Rough figures, taken from calculations and perturbed at random

With approximate r2SCAN meta-GGA, we obtain for S migration by the vacancy mechanism in Y2O3 (space group Ia-3) (bixbyite, on O's site, paired with a vacancy of O, charge 0) (remark: At the highest saddle the closed shell isn't the lowest electronic state) an E_mig for 3D diffusion of 2.48 eV. Calculations on N migration by the vacancy mechanism in SiC (space group P63mc) (4H, on Si's site, paired with a vacancy of Si, charge -2, unpaired electrons: 1) with approximate r2SCAN meta-GGA yield a barrier to migration along the (0 0 1) plane of 5.88 eV. Calculations on Mo_i migration in bulk 2H-WSe2 (+2 charge state, unpaired electrons: 4) with approximate HSE06 hybrid DFT (remark: r2SCAN's barrier changed by -0.13 eV from the smaller supercell to the larger, so it may not be converged in the cell's size) yield a barrier to migration along the (0 0 1) plane of 0.54 eV. With approximate r2SCAN meta-GGA, we obtain for He_i migration in zinc blende BAs (neutral) an E_mig for 3D diffusion of 1.17 eV. Calculations on Pd migration by the interstitial mechanism in GeO2 (space group P42/mnm) (rutile, charge 0) with approximate r2SCAN meta-GGA yield an E_mig along [0 0 1] of 0.35 eV. With approximate r2SCAN meta-GGA, we obtain for Sn migration by the interstitial mechanism in AlAs (space group F-43m) (zinc-blende, charge 0) an E_mig for 3D diffusion of 0.4 eV. With approximate HSE06 hybrid DFT, we obtain for Ga migration by the interstitial mechanism in YOF (space group R-3m) (rhombohedral, charge +1) a barrier to migration along the (0 0 1) plane of 1.64 eV. Calculations on Au migration by the interstitial mechanism in CaF2 (space group Fm-3m) (fluorite-type, charge +1) with approximate r2SCAN meta-GGA yield an E_mig for 3D diffusion of 0.94 eV.